According to ML-HSE, monoclinic Ca6AsSb2Br3 [C2/m] has an estimated band gap in the presence of spin-orbit coupling of 1.65 eV.
At the ML-r²SCAN level, hexagonal Au2Cu3Yb [P6/mmm] shows an estimated band gap in the presence of spin-orbit coupling of 0.00 eV.
According to ML-HSE, trigonal zirconyl oxalate [P321] has an estimated band gap in the presence of spin-orbit coupling of 4.80 eV.
At the ML-r²SCAN level, CaInGa5 [P4/mmm] shows an estimated band gap in the presence of spin-orbit coupling of 0.00 eV.
According to ML-r²SCAN, orthorhombic Ba3In8Si4Au6 [Cmmm] has an estimated band gap in the presence of spin-orbit coupling of 0.00 eV.
According to ML-r²SCAN, Ag12Rh3Ga [P4/mmm] has an estimated band gap in the presence of spin-orbit coupling of 0.00 eV.
At the ML-r²SCAN level, tetragonal InY [P4/nmm] shows an estimated band gap in the presence of spin-orbit coupling of 0.00 eV.
At the ML-r2SCANh level, monoclinic ZnCu2GeTe3S [Cm] shows an estimated band gap in the presence of spin-orbit coupling of 0.40 eV.